Estimates from a network trained on simulations for real and hypothetical materials.

Crystal & Symmetry & Case & Method & Result \\
\hline
In$_{8}$PdPt$_{3}$ & C2/m & - & ML-r²SCAN+rVV10 & absorptive part of the interband relative permittivity at 2 eV 11 \\
F$_{3}$IrSn$_{3}$ & R$\bar{3}$c & at a temperature of 300 K & ML-r²SCAN+rVV10 & lattice thermal conductivity along [001] 2.5 W m-1 K-1 \\